Crystal; Symmetry; System; Method; Remark; Result
tetragonal Co2MnSrS4; I-4, no. 82; -; ML-DFT (r2SCAN); -; me* 3.0 m0
W3Ta–a-SiO2 interface; -; -; ML-DFT (r2SCAN); "a learned potential made the glass; this method failed a lab check"; effective work function of the metal on the dielectric 4.11 eV
triclinic Fe8VO4(NbO4)7; P1, no. 1; (101) surface plane; ML-r²SCAN+U; -; surface energy per unit area 0.68 J/m²
Fe6Zn2C; Fm-3m; -; ML-r²SCAN, quasi-harmonic to first order; -; r²SCAN orientation-averaged coefficient of linear thermal expansion at room temperature 12.4 ×10⁻⁶ K⁻¹
monoclinic Na2LiInF6; P21/c, no. 14; (10-1) surface plane, from the bulk band edges; ML-hybrid DFT (HSE06); -; ionisation energy 10.44 eV
interface of Si0.09375Ge0.90625 with Si0.875Sn0.125 on InP(110); -; -; ML-HSE06 + spin-orbit coupling; this method failed a lab check; Ev(Si0.09375Ge0.90625) - Ev(Si0.875Sn0.125) 0.37 eV
Ca3Eu2C3P2; Pnma; -; ML-r²SCAN+rVV10; -; elastic shear modulus 35.4 GPa
orthorhombic Sr2CaRh; Immm, no. 71; -; ML-DFT (r2SCAN); -; elastic shear modulus 12.4 GPa
rhombohedral Zr11Sc3N11; R-3, no. 148; (11-23) surface plane; ML-BEEF-vdW, on RPBE's structures; -; H adsorption energy (BEEF-vdW) -0.86 eV
orthorhombic Dy3Ru2Ge3; Cmcm, no. 63; -; ML-DFT (r2SCAN); -; bulk elastic modulus 112 GPa
tetragonal TiSnO4; I41md, no. 109; niobium-for-titanium substitution; ML-hybrid DFT (HSE06); further charges may be stable; ε(0/+1) − Ev 3.05 eV
rhombohedral Cd6Ga21Si2B7P28; R3m, no. 160; -; ML-DFT (r2SCAN); -; electronic part of the relative permittivity (εel) 10.7
non-crystalline Ba46Sn7Te47; -; -; ML-r²SCAN+rVV10; a learned potential made the glass; energy of formation -1.41 eV/atom
fcc Cu; -; dilute Mo dopant; ML-DFT (r2SCAN); -; solution enthalpy referenced to the pure solute element 2.04 eV
orthorhombic Mg2Zn17Ni9Sn2; Fmmm, no. 69; -; ML-DFT (r2SCAN); -; intraband plasma frequency 4.09 eV
monoclinic PdCuAu3; C2/m, no. 12; -; ML-DFT (r2SCAN); -; E_f -0.06 eV/atom